Neural-network predictions for materials that may not exist (not first-principles results):

formula; symmetry; theory; remark; result
AlCe4MgNi4; P4/nmm; ML-DFT (r2SCAN); -; spectral extent of optical hyperbolicity 0.000 eV
Fe3NTi3; Fd-3m; ML-DFT (r2SCAN); -; F_vib(298 K) 19 meV/atom
AlB2-type YSi2 (10-11)/Ba2NF (10-14) interface; -; ML-r2SCAN+rVV10 with HSE06 band edges; this method failed a lab check; Schottky barrier height for holes 1.41 eV
Au2La4PdSc; P-6m2; ML-DFT (r2SCAN); -; SOC-corrected formation energy -0.60 eV/atom